Compound & Symmetry & Theory & Electron polaron binding [meV] \\
\hline
Zn$_3$BeS$_4$ & #215 & ML-r2SCAN meta-GGA & 29 \\
Ca$_3$InAs$_3$ & #62 & ML-r2SCAN meta-GGA & 20 \\
BiLaSe$_3$ & #11 & ML-r2SCAN+rVV10 and r2SCAN & 24 \\
AuGaSe$_2$ & #9 & ML-r2SCAN meta-GGA & 12 \\
Li2Ti4O9 & Cmcm & ML-r2SCAN meta-GGA & 336 \\
Ca$_2$Ga$_2$CO$_7$ & #4 & ML-r2SCAN meta-GGA & 155 \\
RbTb$_2$AgS$_4$ & #63 & ML-r2SCAN meta-GGA & 69 \\
PdGeO$_4$ & #12 & ML-r2SCAN+rVV10 and r2SCAN & 74 \\